Estimates, from a fitted model

# ML-estimated forbidden gap [eV]; ML-estimated Debye temperature Θ_D [K]; ML-estimated high-frequency relative permittivity; ML-estimated formation enthalpy [eV/atom]
BaZrS$_{0.38}$Se$_{2.62}$: 1.28, 230, 8.5, -1.92
BaN$_2$O$_7$H$_2$: 4.51, 260, 2.51, -1.10
Al$_2$Se$_2$O$_7$: 5.40, 430, 3.18, -2.05
In$_{0.72}$Ga$_{0.28}$As$_{0.559}$Sb$_{0.441}$: 0.30, 240, 13.5, -0.22
P3As2O9: 5.27, 320, 2.90, -2.00
SmTe$_{0.19}$O$_{1.81}$: 3.75, 370, 4.19, -3.31
CsMn$_2$Ag$_3$S$_6$ (cesium manganese silver sulfide): 1.19, 180, 6.5, -0.60
SrSi$_{2.6}$Bi$_{0.001}$O$_{1.399}$: 1.13, 420, 8.4, -1.49